Surrogate-model predictions

* LuRh₂(110)/Ba₂ZrO₄(110) interface: ML-r²SCAN+rVV10 (remark: this method failed a lab check: work of separation) ideal work of separation 1.58 J m-2
* Fm-3m Ir(111) on C2/m Ni3Sn4(001): ML-r²SCAN+rVV10 ideal work of separation 3.55 J m-2
* film of Au(001) on TaN-terminated Ta₂N(11−21): ML-r²SCAN+rVV10 (remark: this method has passed no lab check, and failed one on pairs that react) ideal work of separation 3.5 J m-2
* GaSb(100)/TlCl(100) interface: ML-r²SCAN+rVV10 ideal work of separation 0.3 J m-2